Output of a DFT surrogate (not calculations).

Ni4Ba3Ge4 (space group Immm), (010) facet / ML-r2SCAN meta-GGA / WF 2.99 eV
Sc5Ge2Te2 (space group Cmce), (100) facet / ML-r2SCAN meta-GGA / WF 3.70 eV